Machine-learning estimates for possibly hypothetical materials:

compound	symmetry	method	result
FeTa2F12	P3	ML-r2SCAN+rVV10 and HSE06	ionic part of the relative permittivity 3.30
Sc8Ge3Te4Se	R-3m	ML-r2SCAN meta-GGA	αs (opaque sample) 58.9 %